Estimates for ideal, clean interfaces

Compound, Theory, Remark, Work of separation [J/m^2]
Cu2ZnSiS4(110) deposited on BiCuS2(001), surrogate r2SCAN+rVV10, -, 0.4
Ca(110) deposited on AgCoO2(10-10), surrogate r2SCAN+rVV10, this method failed a lab check: work of separation, 3
hexagonal C(0001) deposited on Be2C(111), surrogate r2SCAN+rVV10, this method failed a lab check: work of separation, 0.4
TbMg(100) deposited on ScB2(11-20), surrogate r2SCAN+rVV10, -, 3.1
P-4m2 CdZnTe2(112) [zincblende (110)] on Fddd Sc2S3(001), surrogate r2SCAN+rVV10, -, 0.4
NbSe3(001) deposited on Ag(110), surrogate r2SCAN+rVV10, -, 1.1
LaN(100) deposited on LaSeF(10-10), surrogate r2SCAN+rVV10, -, 0.5
V3S(101) deposited on Nb2C(100), surrogate r2SCAN+rVV10, -, 4.3
rutile-structured TiO2(100) covered by CuPd(110), surrogate r2SCAN+rVV10, this method failed a lab check: a work of adhesion's change between two substrates, 0.8
P21/m TaSe3(001) on Pbca HfO2(010), surrogate r2SCAN+rVV10, this method failed a lab check: work of separation, 0.4
Mo2N(001) deposited on SrSe(100), surrogate r2SCAN+rVV10, this method failed a lab check: work of separation, 1.3
HfRu(100) deposited on CaSO4(010), surrogate r2SCAN+rVV10, this method failed a lab check: work of separation, 0.7
Fddd TiSi2(001) on I4/mmm VNi3(112), surrogate r2SCAN+rVV10, -, 5
WO3(−101) covered by Rh(111), surrogate r2SCAN+rVV10, this method failed a lab check: a work of adhesion's change between two substrates, 0.8
In(110) deposited on Ti(10-10), surrogate r2SCAN+rVV10, -, 2.8
ZnSnAs2(100) deposited on RbMnF3(100), surrogate r2SCAN+rVV10, -, 0.8
TmMg(100) deposited on Ta2B(101), surrogate r2SCAN+rVV10, -, 3.5
R-3c Ni3C(10-14) on P63/mmc AuSn(10-11), surrogate r2SCAN+rVV10, -, 3.3
Nb(100) deposited on Nb3Au(100), surrogate r2SCAN+rVV10, -, 4.4
YbIn(110) deposited on NiSi(111), surrogate r2SCAN+rVV10, -, 2.7
KBr(001) covered by Pd(111), surrogate r2SCAN+rVV10, this method failed a lab check: a work of adhesion's change between two substrates, 0.6
Rh(111) deposited on hexagonal CdS(10-10), surrogate r2SCAN+rVV10, this method failed a lab check: work of separation, 1.7
Re(0001) deposited on TaSi2(10-11), surrogate r2SCAN+rVV10, -, 4.2
KMgF3(110) deposited on ZnSnAs2(110), surrogate r2SCAN+rVV10, -, 0.7
Cu3TaSe4(110) deposited on SrSnO3(001), surrogate r2SCAN+rVV10, -, 1
Fm-3m ZrC(100) on Pm-3m CuAu3(110), surrogate r2SCAN+rVV10, -, 2.5
Mg2Sn(110) deposited on NaErS2(10-14), surrogate r2SCAN+rVV10, -, 0.6
Pb(100) deposited on MgIn2S4(100), surrogate r2SCAN+rVV10, this method failed a lab check: work of separation, 0.5
Ba3Nb2O8(01-12) deposited on Ge3N4(10-10), surrogate r2SCAN+rVV10, -, 1.8
SrSn(010) deposited on MgMoO4(110), surrogate r2SCAN+rVV10, this method failed a lab check: work of separation, 0.6
Pd4S(001) deposited on Ta5B6(010), surrogate r2SCAN+rVV10, -, 5
Mo5Si3(100) deposited on HgPo(100), surrogate r2SCAN+rVV10, -, 2.8